Estimated by a model fitted to DFT

Task: estimate the surrogate r²SCAN+rVV10 result for P63/mmc C(0001) on Pm-3m KMgF3(100) (remark: this method failed a lab check: work of separation).
Answer: ideal work of separation (W_sep) 0.3 J/m^2

Q: What does surrogate r²SCAN+rVV10 give for Fddd TiSi2(010) on P63/mmc SrIn2P2(0001) (remark: this method failed a lab check: work of separation)?
A: The ideal work of separation (W_sep) is 1.7 J/m^2.

Q: What does surrogate r²SCAN+rVV10 give for P63/mmc Ru(10-10) on Pnma Ni2Ge(001)?
A: The ideal work of separation (W_sep) is 4.3 J/m^2.

Task: estimate the surrogate r²SCAN+rVV10 result for α-Ga(111) on top of D0a Cu3Al(001).
Answer: ideal work of separation (W_sep) 2.2 J/m^2

Task: estimate the surrogate r²SCAN+rVV10 result for hexagonal close-packed Lu(10-10) on top of trigonal Sc2C(0001).
Answer: ideal work of separation (W_sep) 2.3 J/m^2

Task: estimate the surrogate r²SCAN+rVV10 result for P4/mmm CuAu(101) on Pnma IrSi(011).
Answer: ideal work of separation (W_sep) 2.6 J/m^2

Q: What does surrogate r²SCAN+rVV10 give for ferroelectric orthorhombic HfO2(100) on top of cubic BeS(110)?
A: The ideal work of separation (W_sep) is 0.9 J/m^2.

Q: What does surrogate r²SCAN+rVV10 give for cubic TiRu(111) on top of MgCu2-type YNi2(111)?
A: The ideal work of separation (W_sep) is 3.8 J/m^2.

Q: What does surrogate r²SCAN+rVV10 give for Fm-3m CaF2(111) on I4/mmm Dy2O2Te(101)?
A: The ideal work of separation (W_sep) is 0.7 J/m^2.

Task: estimate the surrogate r²SCAN+rVV10 result for P4/mmm TaRu(101) on Fm-3m MgO(100) (remark: this method failed a lab check: work of separation).
Answer: ideal work of separation (W_sep) 1.7 J/m^2

Task: estimate the surrogate r²SCAN+rVV10 result for orthorhombic V2B3(111) on top of P-AuBr(001) (remark: this method failed a lab check: work of separation).
Answer: ideal work of separation (W_sep) 0.6 J/m^2

Task: estimate the surrogate r²SCAN+rVV10 result for Pm-3n V3Sb(110) on I4/m Ti5Se4(100).
Answer: ideal work of separation (W_sep) 2.5 J/m^2

Task: estimate the surrogate r²SCAN+rVV10 result for anti-anatase-type Mo2N(100) with a Sr(111) overlayer (remark: this method has passed no lab check, and failed one on pairs that react).
Answer: separation work 1.8 J/m^2

Q: What does surrogate r²SCAN+rVV10 give for tetragonal Ir3Si(001) on top of tetragonal PrOI(001) (remark: this method failed a lab check: work of separation)?
A: The ideal work of separation (W_sep) is 0.6 J/m^2.

Task: estimate the surrogate r²SCAN+rVV10 result for hexagonal Hf5Si3(10-10) on top of MgCu2-type YPt2(100).
Answer: ideal work of separation (W_sep) 3.6 J/m^2

Task: estimate the surrogate r²SCAN+rVV10 result for cubic YPt3(100) on top of hexagonal Zn(0001).
Answer: ideal work of separation (W_sep) 3.3 J/m^2

Q: What does surrogate r²SCAN+rVV10 give for tetragonal BaTiO3(100) on top of cubic IrP3(100)?
A: The ideal work of separation (W_sep) is 1.1 J/m^2.

Q: What does surrogate r²SCAN+rVV10 give for Ca-terminated orthorhombic perovskite-type CaSnO3(010) with a Mo(110) overlayer (remark: this method failed a lab check: a work of adhesion's change between two substrates)?
A: The separation work is 1.5 J/m^2.

Task: estimate the surrogate r²SCAN+rVV10 result for spinel MgSc2S4(110) on top of cubic SrZrO3(110).
Answer: ideal work of separation (W_sep) 1.3 J/m^2

Q: What does surrogate r²SCAN+rVV10 give for R-3m KLaTe2(0001) on Fm-3m HfO2(111)?
A: The ideal work of separation (W_sep) is 0.2 J/m^2.

Q: What does surrogate r²SCAN+rVV10 give for cubic TaN(100) on top of FeSi-type PdGa(100)?
A: The ideal work of separation (W_sep) is 2 J/m^2.

Q: What does surrogate r²SCAN+rVV10 give for orthorhombic K2PtS2(011) on top of orthorhombic Cu2ZnSiS4(010)?
A: The ideal work of separation (W_sep) is 0.5 J/m^2.

Q: What does surrogate r²SCAN+rVV10 give for cubic LaZn(111) on top of tetragonal Hf2Ge(112)?
A: The ideal work of separation (W_sep) is 2.9 J/m^2.

Q: What does surrogate r²SCAN+rVV10 give for hexagonal YCu5(10-10) on top of tetragonal Ca3BN3(110) (remark: this method failed a lab check: work of separation)?
A: The ideal work of separation (W_sep) is 1.8 J/m^2.